Surrogate-model predictions

[estimated r2SCAN+rVV10] Sr-terminated SrZrO₃(101)/Rh(111) interface (remark: this method failed a lab check: a work of adhesion's change between two substrates): work of separation = 1.16 J/m²
[estimated r2SCAN+rVV10] tetragonal VNi₃(101)/cubic YNiSb(110) (remark: this method failed a lab check: work of separation): work of separation = 3.36 J/m²